- Sn<sub>6</sub>SiO<sub>8</sub> (P6<sub>3</sub>mc): ML-r²SCAN density 5.3 g/cm³
- NaGe<sub>2</sub>N<sub>3</sub> (Cmc2<sub>1</sub>): ML-r2SCAN+rVV10 Young's modulus 218 GPa